Machine-learning estimates for known or invented materials (not first-principles results):

## La5Si3 contact to SiGe (110)
ML-r²SCAN with HSE06 band edges results
remark: this method failed a lab check
n-SBH: 0.66 eV

## ZrRu2 on H-terminated diamond(111)
ML-r²SCAN with HSE06 band edges results
remark: this method failed a lab check
n-SBH: 3.73 eV

## VRh3 contact to diamond (001)
ML-r²SCAN with HSE06 band edges results
remark: this method failed a lab check
n-SBH: 4.26 eV

## FeB4 on diamond(001)
ML-r²SCAN with HSE06 band edges results
remark: this method failed a lab check
n-SBH: 4.55 eV

## Pt5Ga3 on β-Ga2O3(010)
ML-r²SCAN with HSE06 band edges results
remark: this method failed a lab check
n-SBH: 0.85 eV

## LaGe contact to ZnO (0001)
ML-r²SCAN with HSE06 band edges results
remark: this method failed a lab check
n-SBH: -0.62 eV

## CuTe contact to InAlAs2 (001)
ML-r²SCAN with HSE06 band edges results
remark: this method failed a lab check
n-SBH: 0.65 eV

## NbPd3 on InGaAs2(001)
ML-r²SCAN with HSE06 band edges results
remark: this method failed a lab check
n-SBH: 0.00 eV

## Ir on AlGaN2(000-1)
ML-r²SCAN with HSE06 band edges results
remark: this method failed a lab check
n-SBH: 1.97 eV

## RhTe contact to ZnO (0001)
ML-r²SCAN with HSE06 band edges results
remark: this method failed a lab check
n-SBH: -0.65 eV

## Yb3Si5 contact to 4H-SiC (0001)
ML-r²SCAN with HSE06 band edges results
remark: this method failed a lab check
n-SBH: 1.22 eV

## Ni2In3 on Si(001), with segregated P
ML-r²SCAN with HSE06 band edges results
remark: this method failed a lab check
n-SBH: 0.44 eV

## Zr3Cu4Si2 on InGaP2(110)
ML-r²SCAN with HSE06 band edges results
remark: this method failed a lab check
n-SBH: 0.73 eV

## CuZn on GaN(0001)
ML-r²SCAN with HSE06 band edges results
remark: this method failed a lab check
n-SBH: 1.12 eV

## MoN contact to β-Ga2O3 (001)
ML-r²SCAN with HSE06 band edges results
remark: this method failed a lab check
n-SBH: 0.36 eV

## Pt3In contact to Ge (111)
ML-r²SCAN with HSE06 band edges results
remark: this method failed a lab check
n-SBH: 0.73 eV